# Output of a DFT surrogate for materials that may not exist (not calculations)

| Formula | Symmetry | Functional | Result |
|---|---|---|---|
| Li2CaCdSb2 | Pmc21 | ML-r²SCAN | effective mass (holes) 0.299 m_0 |
| ordered Sn0.75Ge1.25S3 | P2_1 | ML-r²SCAN | effective mass (holes) 1.99 m_0 |
| lithium osmium chloride (Li2OsCl6) | I4/mmm | ML-r²SCAN+rVV10 | effective mass (holes) 2.74 m_0 |
| sodium lithium bismuth fluoride (NaLi2Bi6F21) | Pnma | ML-r²SCAN+rVV10 | effective mass (holes) 5.6 m_0 |
| cobalt niobium fluoride (CoNb2F12) | P-1 | ML-r²SCAN+U+rVV10 | effective mass (holes) 37 m_0 |
| CuH21C17SN26 | R-3 | ML-r²SCAN+rVV10 | effective mass (holes) 19.2 m_0 |
| cesium lithium protactinium sulfide (Cs2LiPaS4) | P2/m | ML-r²SCAN+rVV10 | effective mass (holes) 1.39 m_0 |
| Ba2GdTaO6 | Cmce | ML-r²SCAN | effective mass (holes) 2.64 m_0 |
| strontium indium antimonide (Sr11InSb9) | Iba2 | ML-r²SCAN+rVV10 | effective mass (holes) 0.52 m_0 |
| strontium zinc manganese selenide (SrZnMnSe3) | Cmcm | ML-r²SCAN | effective mass (holes) 1.28 m_0 |
| Ba2Lu3Ga7Po14 | P2 | ML-r²SCAN+rVV10 | effective mass (holes) 0.49 m_0 |
| thallium strontium uranium sulfide (Tl2Sr2US6) | C2/m | ML-HSE06 with spin-orbit coupling where it matters, averaged at 300 K, over all directions | avg. mh* at the HSE06 level 1.00 m_0 |
| strontium calcium zinc sulfide (SrCa2ZnS4) | Cmcm | ML-r²SCAN | effective mass (holes) 1.01 m_0 |
| cesium rubidium thallium bromide (CsRbTl2Br4) | P2/m | ML-r²SCAN+rVV10 | effective mass (holes) 2.00 m_0 |
| indium vanadium oxide (InV2O6) | C2 | ML-r²SCAN+U | effective mass (holes) 7.0 m_0 |
| AuBiO(OH)4 | P4/m | ML-r²SCAN, averaged at 300 K, over all directions | mean hole effective mass mh* 1.65 m_0 |
| yttrium tin telluride (Y2Sn3Te6) | C2/m | ML-r²SCAN+rVV10 | effective mass (holes) 0.266 m_0 |
| Rb2BiSBr7 | P2_1 | ML-r²SCAN+rVV10 | effective mass (holes) 4.7 m_0 |
| yttrium scandium protactinium oxide (YScPa2O8) | P4/mmm | ML-r²SCAN | effective mass (holes) 1.28 m_0 |
| C14H13ClF4N2O | P-1 | ML-r²SCAN+rVV10 | effective mass (holes) 12.2 m_0 |
| KTiVCl6 | C2/c | ML-r²SCAN+U+rVV10 | effective mass (holes) 13.5 m_0 |
| BaV(MoO3)2 | R-3 | ML-r²SCAN+U | effective mass (holes) 3.01 m_0 |
| C19H18N2 | Cm | ML-r²SCAN+rVV10 | effective mass (holes) 7.8 m_0 |
| (C3H5OV2)(VO3) | Cc | ML-r²SCAN+rVV10 | effective mass (holes) 8.3 m_0 |
| MnTl8In14Cu7Br45 | C2 | ML-r²SCAN+U+rVV10 | effective mass (holes) 5.1 m_0 |
| BaCaSbBr | R3m | ML-r²SCAN+rVV10 | effective mass (holes) 1.71 m_0 |
| magnesium tin telluride (Mg2SnTe4) | I-42m | ML-r²SCAN+rVV10 | effective mass (holes) 0.84 m_0 |
| RbNaMgP2O7 | Cmc2_1 | ML-r²SCAN | effective mass (holes) 8.2 m_0 |
| lithium lead vanadium oxide (LiPb2VO6) | P-4m2 | ML-r²SCAN+U | effective mass (holes) 2.78 m_0 |
| Na4RaSb2 | R-3m | ML-r²SCAN+rVV10 | effective mass (holes) 0.82 m_0 |
| Ti23RuO48 | Cm | ML-r²SCAN+U | effective mass (holes) 18.9 m_0 |
| Tl3FeI5 | Pmma | ML-r²SCAN+U+rVV10 | effective mass (holes) 2.23 m_0 |